Approximate values from a learned model for possibly hypothetical materials (not calculations)

With ML-DFT-r2SCAN, we obtain for amorphous 77.5Al2O3-18.6B2O3-3.9SiO2 (mol%) (remark: a learned potential made the glass) a static relative permittivity εr of 7.49. Calculations on amorphous 30.7B2O3-53.6SiO2-15.7GeO2 (mol%) with ML-DFT-r2SCAN (remark: a learned potential made the glass) yield a static relative permittivity εr of 3.80. With ML-DFT-r2SCAN, we obtain for a-C54Si46 (density 2.694 g/cm³) (remark: a learned potential made the glass) a static relative permittivity εr of 12.4. With ML-DFT-r2SCAN, we obtain for amorphous 41.8P2O5-49.6SiO2-8.5ZrO2 (mol%) (remark: a learned potential made the glass) a static relative permittivity εr of 5.00.